Estimates from a network trained on simulations for real and hypothetical materials:

With ML-r²SCAN+rVV10, we obtain for monolayer WSSe (Se side down) on Au(100) an energy per unit area to separate the interface into unrelaxed slabs of 0.7 J m⁻².